Machine-learning estimates, not calculations

1. zinc-blende SiC, H at an interstitial site neighboring a substitutional Cl impurity at the C site (H_i–Cl_C): ML-HSE06 hybrid DFT (remark: shallow levels aren't counted) transition level above valence band (+4/+2) 0.15 eV
2. tetragonal ZrO2, Al–vacancy pair moving on the Zr sublattice, -5 charge state: surrogate r2SCAN meta-GGA migration barrier 2.59 eV